Machine-learning estimates, not calculations

At the ML-predicted r²SCAN+rVV10 level, Y-ended aluminium diboride-type YB2(0001) with an Al(111) overlayer (remark: this method has passed no lab check, and failed one on pairs that react) shows a reversible work per unit area to separate the interface into two free surfaces of 2.4 J/m².

At the ML-predicted r²SCAN+rVV10 level, cubic YPt3(111) on top of α2-Ti3Al(0001) shows a work per unit area to separate the interface into two free surfaces of 4.7 J/m².

According to ML-predicted r²SCAN+rVV10, hexagonal YCuO2(11-20) on top of zinc-blende BeTe(110) has a work per unit area to separate the interface into two free surfaces of 0.8 J/m².

According to ML-predicted r²SCAN+rVV10, orthorhombic YGe(111) on top of Heusler Co2MnGe(100) has a work per unit area to separate the interface into two free surfaces of 3.3 J/m².

According to ML-predicted r²SCAN+rVV10, orthorhombic SrZrO3(010) on top of zinc-blende BeTe(110) has a work per unit area to separate the interface into two free surfaces of 1.1 J/m².

At the ML-predicted r²SCAN+rVV10 level, cubic YMg(100) on top of hexagonal Tb(10-10) shows a work per unit area to separate the interface into two free surfaces of 2 J/m².

At the ML-predicted r²SCAN+rVV10 level, orthorhombic LaInO3(100) on top of cubic Rb2Se(110) shows a work per unit area to separate the interface into two free surfaces of 0.9 J/m².

According to ML-predicted r²SCAN+rVV10, hexagonal SrCuAs(10-10) on top of orthorhombic BaZnF4(010) has a work per unit area to separate the interface into two free surfaces of 0.4 J/m².

At the ML-predicted r²SCAN+rVV10 level, cubic YPd3(110) on top of CaCu5-type ThIr5(10-10) shows a work per unit area to separate the interface into two free surfaces of 3.4 J/m².

At the ML-predicted r²SCAN+rVV10 level, hexagonal MoN(11-20) on top of hexagonal Zn(0001) shows a work per unit area to separate the interface into two free surfaces of 2.3 J/m².

At the ML-predicted r²SCAN+rVV10 level, Pnma Ca3SiO(100) on F-43m NdPdBi(110) shows a work per unit area to separate the interface into two free surfaces of 1.4 J/m².

At the ML-predicted r²SCAN+rVV10 level, hexagonal WSe2(0001) on top of tetragonal La2Pd2O5(100) shows a work per unit area to separate the interface into two free surfaces of 0.4 J/m².

According to ML-predicted r²SCAN+rVV10, orthorhombic Ni3B(010) on top of ε-GaSe(0001) (remark: this method failed a lab check: work of separation) has a work per unit area to separate the interface into two free surfaces of 1.3 J/m².

At the ML-predicted r²SCAN+rVV10 level, tetragonal AgGaS2(110) on top of tetragonal CdSiAs2(110) shows a work per unit area to separate the interface into two free surfaces of 0.8 J/m².

At the ML-predicted r²SCAN+rVV10 level, α2-Ti3Al(10-10) on top of hexagonal Pr(0001) shows a work per unit area to separate the interface into two free surfaces of 2.7 J/m².

At the ML-predicted r²SCAN+rVV10 level, C15 LuIr2(100) on top of hexagonal GaN(10-10) (remark: this method failed a lab check: work of separation) shows a work per unit area to separate the interface into two free surfaces of 3 J/m².